ML-r²SCAN gives TlCr₂RhO₈ (P3̄m1) an electronic contribution to the dielectric constant from r2SCAN of 5.4. ML-r2SCAN+rVV10 predicts that the (110) face of MgCdTe₂ (I4̄2d) has a surface energy of 0.4 J m⁻².